Estimates from a network trained on simulations for real and hypothetical materials:

| crystal | symmetry | functional | slope of ln(magnetic moment) vs. ln(volume) |
|---|---|---|---|
| HfNi9Si2 | #123 | ML-r2SCAN | 2.8 |
| HfCoSi | #62 | ML-r2SCAN | 3.0 |
| Ca2VP3Se2S6 | #9 | ML-r2SCAN+U | 0.1 |
| Sr4CrTaO8 | #65 | ML-r2SCAN+U | 0.1 |
| SrEuNiSbO6 | #119 | ML-r2SCAN+U | 0.1 |
| Mn3CrS8 | #5 | ML-r2SCAN | 0.4 |
| Ba4MnSb3O12 | #229 | ML-r2SCAN+U | 0.2 |
| BaMn4P2PdN2 | #119 | ML-r2SCAN | 0.6 |
| KMoO(PO4)F | #129 | ML-r2SCAN+U | 0.1 |
| C24H22CuN4O8 | P-1 | ML-r2SCAN+rVV10 | 0.0 |
| NiPd2Rh | #99 | ML-r2SCAN | 0.7 |